# A fitted model's guesses for materials that may not exist

With ML-r2SCAN meta-GGA, we obtain for Ti3Mo2Ga(151) surface (Cmmm, #65) a surface energy of 2.3 J/m².
Calculations on YSb(21-30) surface (P63/mmc, #194) with ML-r2SCAN+rVV10 yield a surface energy of 1.0 J/m².
Calculations on the (100) surface of Mg4Ag8Sb8Br3Cl5 (C2/c) with ML-r2SCAN+rVV10 yield a surface energy of 0.3 J/m².
With ML-r2SCAN meta-GGA, we obtain for the (11-1) surface of Mg3MoO6 (P21/c) a surface energy of 1.1 J/m².
Calculations on La3AlC2N(010) surface (Cmcm, #63) with ML-r2SCAN meta-GGA yield a surface energy of 0.7 J/m².
With ML-r2SCAN meta-GGA, we obtain for double perovskite NaLa2TaO6(010) surface a surface energy of 1.0 J/m².
Calculations on Zr2Ir2Zn(012) surface (Immm, #71) with ML-r2SCAN meta-GGA yield a surface energy of 1.8 J/m².
Calculations on Fe2AlSn(101) surface (P4/mmm, #123) with ML-r2SCAN meta-GGA yield a surface energy of 1.1 J/m².